NiAs2Se2O4 (P-421m) by ML-r2SCAN -> electron Fröhlich coupling constant 1.37
FeAg3SbO5 (Amm2, no. 38) by ML-r2SCAN -> electron Fröhlich coupling constant 0.93